Surrogate-model predictions

At the estimated r2SCAN+rVV10 level, Cu₂ZnGeS₄ (001) with a HfSi (110) overlayer (remark: this method failed a lab check: work of separation) shows a work of separation of 1.34 J/m².

According to estimated r2SCAN+rVV10, the PtTe$_{2}$(0001)/CuRhO$_{2}$(10$\bar{1}$4) interface (remark: this method failed a lab check: work of separation) has a work of separation of 0.85 J/m².

According to estimated r2SCAN+rVV10, the IrGe$_{4}$(0001)/V$_{2}$O$_{5}$(001) interface (remark: this method failed a lab check: work of separation) has a work of separation of 1.11 J/m².

At the estimated r2SCAN+rVV10 level, the LaNbO$_{4}$(010)/cubic GaN(110) interface shows a work of separation of 1.33 J/m².

According to estimated r2SCAN+rVV10, the Nb$_{5}$Si$_{3}$(101)/NiSb$_{2}$(010) interface has a work of separation of 2.39 J/m².

According to estimated r2SCAN+rVV10, Fm-3m RbI(100) on Pm-3m LaAlO3(110) has a work of separation of 0.33 J/m².

At the estimated r2SCAN+rVV10 level, the Ti$_{3}$O(0001)/K$_{3}$Sb(0001) interface (remark: this method failed a lab check: work of separation) shows a work of separation of 0.59 J/m².

At the estimated r2SCAN+rVV10 level, the PdAs$_{2}$(111)/TiAl(101) interface shows a work of separation of 2.86 J/m².

At the estimated r2SCAN+rVV10 level, Pnma PdSi(101) on Fm-3m LaSe(100) shows a work of separation of 1.83 J/m².

According to estimated r2SCAN+rVV10, the CaTi$_{2}$O$_{4}$(001)/YVO$_{4}$(110) interface (remark: this method failed a lab check: work of separation) has a work of separation of 1.33 J/m².

At the estimated r2SCAN+rVV10 level, the Nb(100)/V$_{5}$Si$_{3}$(110) interface shows a work of separation of 4.64 J/m².

At the estimated r2SCAN+rVV10 level, a Pd(111) coating on Al-terminated V$_{2}$AlC(0001) (remark: this method has passed no lab check, and failed one on pairs that react) shows a work of separation of 4.93 J/m².

According to estimated r2SCAN+rVV10, the Nb$_{2}$GaC(0001)/Ti$_{5}$Se$_{4}$(110) interface has a work of separation of 2.42 J/m².

According to estimated r2SCAN+rVV10, P-421m BaS3(100) on P42/mnm SnO2(110) has a work of separation of 1.39 J/m².

At the estimated r2SCAN+rVV10 level, the AlF$_{3}$(10$\bar{1}$4)/CuBr(110) interface shows a work of separation of 0.3 J/m².

At the estimated r2SCAN+rVV10 level, a Re(0001) coating on N-terminated Ti$_{3}$AlN(111) (remark: this method has passed no lab check, and failed one on pairs that react) shows a work of separation of 4.38 J/m².

According to estimated r2SCAN+rVV10, the MoP$_{2}$(010)/TiRu(110) interface has a work of separation of 3.34 J/m².

At the estimated r2SCAN+rVV10 level, the Ag(100)/V$_{2}$C(010) interface shows a work of separation of 2.5 J/m².

At the estimated r2SCAN+rVV10 level, Pm-3m Ti3AlC(100) on I41md NbP(001) shows a work of separation of 4.03 J/m².

At the estimated r2SCAN+rVV10 level, Ibam SiSe2(100) on I-42d AgGaS2(103) shows a work of separation of 0.24 J/m².

According to estimated r2SCAN+rVV10, the LuPd(110)/LaRh(010) interface has a work of separation of 1.82 J/m².

According to estimated r2SCAN+rVV10, the HfH$_{2}$(112)/V$_{3}$Ge(100) interface has a work of separation of 3.95 J/m².

At the estimated r2SCAN+rVV10 level, Pbcn W2C(010) on Cmc21 Si2N2O(110) (remark: this method failed a lab check: work of separation) shows a work of separation of 3.18 J/m².

At the estimated r2SCAN+rVV10 level, P63/mmc MgMoN2(0001) on F-43m BN(111)B shows a work of separation of 3.13 J/m².